Estimates, from a fitted model

Columns: ML-estimated fundamental band gap [eV]; ML-estimated Debye temperature θ_D [K]; ML-estimated enthalpy of formation from the elements [eV atom⁻¹]; ML-estimated shear modulus G [gigapascals]
Na2GeTeS6 is 2.3, 220, -0.61, 11.2
Ag2Mo(P2O7)2 is 2.6, 350, -2.01, 25.2
Sr2HoNbO6 (strontium holmium niobium oxide) is 3.9, 440, -3.42, 75
Ag3Sb3Te4S2 is 0.47, 160, -0.17, 15.0
LaP2NO7 is 5.0, 350, -2.50, 24.0
BaMo0.5Ti0.5O3 (barium molybdenum titanium oxide) (#221) is 0.74, 510, -3.01, 94
Na3Lu3CdSe7 is 2.6, 210, -1.67, 24.8
SmNiTeO is 1.0, 230, -1.94, 33.2